formula & symmetry & case & functional & result \\
\hline
Er4Mg18Al5Au6 & P-1 & (01-1) surface & ML-RPBE & adsorption energy of atomic hydrogen at the GGA-RPBE level -0.5 eV \\
Hf2Pd intermetallic & I4/mmm & (213) face & ML-r²SCAN & adsorption energy of H2O calculated with the r²SCAN functional -0.9 eV \\
MgIn & Pm-3m & (110) surface & ML-r²SCAN & ΔE_S* (r2SCAN) -1.6 eV \\
Sc2Zn5Ga intermetallic & Cmcm & (111) face & ML-RPBE & adsorption energy of atomic nitrogen at the GGA-RPBE level -1.1 eV \\
barium titanium oxide Ba2Ti3O8 & C2/m & (31-1) face & an ML model of the study of adsorption in HSE06 (starting from r2SCAN's structures) & fluorine adsorption energy calculated with the HSE06 hybrid functional 1.1 eV \\
Pt3PdNb4Mn2S14 & Pmn21 & (230) face & ML-r²SCAN & ΔE_S* (r2SCAN) -0.5 eV \\
magnesium zirconium oxide MgZrO2 & P21/m & (11-2) face & ML-RPBE & adsorption energy of atomic carbon at the GGA-RPBE level 1.9 eV \\
CoGa intermetallic & Pm-3m & (110) face & ML-r²SCAN & ΔE_S* (r2SCAN) -1.6 eV \\
Fe6Co & C2/m & (111) surface & ML-RPBE & adsorption energy of atomic nitrogen at the GGA-RPBE level -0.8 eV \\
zirconium rhodium hydride Zr2RhH2 & I4/mmm & (114) face & ML-RPBE & adsorption energy of atomic hydrogen at the GGA-RPBE level -0.6 eV \\
YIn2AlSe6 & C2/c & (010) surface & ML-RPBE & adsorption energy of atomic hydrogen at the GGA-RPBE level 0.7 eV \\
ScTiIrCu intermetallic & F-43m & (110) face & ML-RPBE & adsorption energy of atomic oxygen at the GGA-RPBE level -2.2 eV \\
barium hafnium selenide BaHfSe2 & P63/mmc & (0001) face & an ML model of the study of adsorption in HSE06 (starting from r2SCAN+rVV10's structures) & hydrogen adsorption energy calculated with the HSE06 hybrid functional -0.7 eV \\
YSn2 intermetallic & I4/mmm & (110) face & ML-r²SCAN & ΔE_O* (r2SCAN) -1.2 eV \\
barium indium nitride Ba3InN & P4/mbm & (100) face & ML-r²SCAN & ΔE_H* (r2SCAN) -0.7 eV \\
hafnium iron cobalt arsenide HfFe3CoAs4 & P-62m & (11-21) face & ML-BEEF-vdW, on RPBE's structures & energy of adsorption Ead of hydrogen at the BEEF-vdW level -0.6 eV \\